Predictions of a model fitted to DFT for possibly hypothetical materials:

Calculations on amorphous B39In25Ga22Mg14 oxide with ML-r2SCAN+rVV10 (remark: a learned potential made the glass) yield a Young's modulus of 89 GPa.
Calculations on amorphous 84.4CaO·15.6Ta2O5 with ML-r2SCAN (remark: a learned potential made the glass) yield a static dielectric constant of 14.9.
With ML-r2SCAN, we obtain for C8H10Cu2I3NO2 [P-1] (calculated at 300 K) an isotopically pure lattice thermal conductivity of 0.97 W/(m K).
Calculations on amorphous 96.9GeO2·3.1Sc2O3 with ML-r2SCAN (remark: a learned potential made the glass) yield a predicted gap with tail states of 3.74 eV.
Calculations on the (151) facet of rubidium indium arsenide RbInAs [C2/m] (from the bulk band edges) with ML-HSE06 yield an ionization potential of 3.19 eV.
Calculations on the (100) surface of TmVO4 [I41/amd] with ML-PBEsol (remark: 4f levels left out) yield an ionization potential of 7.56 eV.
With ML-r2SCAN+rVV10 with HSE06 band edges, we obtain for P63/mmc PtSn(10-10) on P63mc ZnO(10-10) (remark: this method failed a lab check) an electron barrier of 0.10 eV.
With ML-r2SCAN, we obtain for intermetallic NaAg8Zn4 [I4/mmm] a bulk modulus of 86 GPa.
With ML-HSE06 + SOC, we obtain for Hg0.25Cd0.75Se/Al0.5625Ga0.4375Sb on GaSb(001) (remark: this method failed a lab check) a hole barrier from the first layer into the second of -1.02 eV.
With ML-r2SCAN+U, we obtain for the (011) surface of BaGa4O8 [P-1] a surface energy of 0.84 J/m2.
Calculations on the silver indium gallium oxide Ag2InGaO4 [Cc] with ML-r2SCAN yield a mean lattice thermal conductivity with one isotope of each element at 300 K by the Boltzmann equation in r2SCAN of 3.22 W/(m K).
Calculations on the amorphous Y0.7Si0.3O1.41N0.16/ML MoS2 interface with ML-r2SCAN with hybrid band edges (remark: a learned potential made the glass; this method failed a lab check) yield an electron barrier of 3.21 eV.
With ML-r2SCAN, we obtain for the (100) facet of manganese silicide MnSi [P2_13] an adsorption energy of F by r2SCAN of -1.21 eV.
With ML-PBEsol + SOC, we obtain for UTi3 [P2/m] a resistivity at 300 K of 93 μΩ cm.
With ML-r2SCAN with HSE06's shift, we obtain for amorphous 90.7ZrO2·9.3Al2O3 (remark: a learned potential made the glass; this method failed a lab check) a predicted Tauc gap of 5.16 eV.
Calculations on a neutral Sn vacancy defect (VSn) in Ga2Sn4Se2S5 [I4/m] (Sn-rich) with ML-r2SCAN+rVV10 yield a formation energy of 1.51 eV.